# A fitted model's guesses for possibly hypothetical materials (not first-principles results)

[ML-r2SCAN] NaPbIrI6 (P312): electron band mass = 1.02 m₀
[ML-r2SCAN+rVV10] K16TiSi3Se16 (P1): electron band mass = 10.4 m₀
[ML-r2SCAN] Sr21Eu2H38Br8 (P-6): electron band mass = 1.64 m₀
[ML-r2SCAN] Tl2CaF8 (C2/m): electron band mass = 0.59 m₀
[ML-r2SCAN+rVV10] Mg2CdBr6 (P-31m): electron band mass = 0.36 m₀
[ML-r2SCAN+rVV10] RbHf2Br9 (P2/c): electron band mass = 3.2 m₀
[ML-r2SCAN] Pt2As2O7 (C2/m): electron band mass = 0.85 m₀
[ML-r2SCAN] LiCdZn2F7 (P-1): electron band mass = 0.52 m₀
[ML-r2SCAN+rVV10] CsAgGeSe3 (C2/m): electron band mass = 0.68 m₀
[ML-r2SCAN+rVV10] K4NiAs2 (R-3m): electron band mass = 2.61 m₀
[ML-r2SCAN+rVV10] LaAgGeTe2Se (R-3m): electron band mass = 0.46 m₀
[ML-r2SCAN+U] MgTiV(PO4)3 (Cc): electron band mass = 20.8 m₀